Surrogate-model predictions

tetragonal Bi2O2Se(101) with a CuAu-I-type MnPt(110) overlayer
functional: estimated r2SCAN+rVV10
remark: this method failed a lab check: work of separation
W_sep: 1.44 J m⁻²

Fm-3m Pb(100) on P4/nmm LaOF(001)
functional: estimated r2SCAN+rVV10
remark: this method failed a lab check: work of separation
W_sep: 0.37 J m⁻²

monoclinic CoGe(100) with a tetragonal Mo5Si3(100) overlayer
functional: estimated r2SCAN+rVV10
W_sep: 3.69 J m⁻²

tetragonal Ca4As2O(001) with a cubic SnF3(100) overlayer
functional: estimated r2SCAN+rVV10
W_sep: 1.62 J m⁻²

P4/mmm FePt(001) on R-3m MgB9N(10-11)
functional: estimated r2SCAN+rVV10
remark: this method failed a lab check: work of separation
W_sep: 3.86 J m⁻²

B32 LiGa(110) with a tetragonal NbP(101) overlayer
functional: estimated r2SCAN+rVV10
W_sep: 2.17 J m⁻²

trigonal Ni2In3(10-10) with an orthorhombic Pd2B(101) overlayer
functional: estimated r2SCAN+rVV10
W_sep: 2.69 J m⁻²

orthorhombic Li2PdO2(011) with a rhombohedral CuGaO2(11-20) overlayer
functional: estimated r2SCAN+rVV10
W_sep: 1.52 J m⁻²

tetragonal K2HgO2(001) with a t-HfO2(001) overlayer
functional: estimated r2SCAN+rVV10
W_sep: 0.33 J m⁻²

I4/mmm VNi3(101) on Fm-3m PbTe(100)
functional: estimated r2SCAN+rVV10
remark: this method failed a lab check: work of separation
W_sep: 2.56 J m⁻²

cubic BaMoO3(100) with an orthorhombic IrSi(011) overlayer
functional: estimated r2SCAN+rVV10
W_sep: 2.13 J m⁻²

orthorhombic GeAsSe(001) with a NaCl-type TbN(100) overlayer
functional: estimated r2SCAN+rVV10
W_sep: 0.66 J m⁻²